Surrogate-model predictions

- Si3N4 (P63/m), interstitial titanium diffusion, β-phase, charge 0: ML-estimated r2SCAN migration barrier 0.54 eV
- ZnTe (F-43m), Cl on Te's site next to Sr on Zn's site: estimated HSE06 pair binding energy (Cl_Te(+1) + Sr_Zn(0) → Cl_Te–Sr_Zn(+1)) 0.58 eV